Machine-learning estimates, not calculations

{"formula": "diamond cubic Si", "sg": "Fd-3m", "case": "P replacing a Si atom paired with a Li_i interstitial", "xc": "ML-HSE06", "energy gain upon P_Si(+1) + Li_i(+1) + 2 e⁻ → P_Si–Li_i(0) [eV]": -0.01}
{"formula": "θ-Al2O3", "case": "Hf on Al's site next to Sc on Al's site", "xc": "surrogate HSE06", "binding energy of the pair in charge state +1 [eV]": 0.08}
{"formula": "4H-SiC", "case": "Ba on C's site next to N on C's site", "xc": "estimated HSE06", "binding energy (positive if they attract) (Ba_C(+1) + N_C(+1) → Ba_C–N_C(+2)) [eV]": 0.35}
{"formula": "wurtzite GaN", "case": "F atom occupying a N site next to Hf substituting for Ga", "xc": "ML-HSE06", "defect-pair binding energy for F_N(0) + Hf_Ga(+1) → F_N–Hf_Ga(+1) [eV]": 0.52}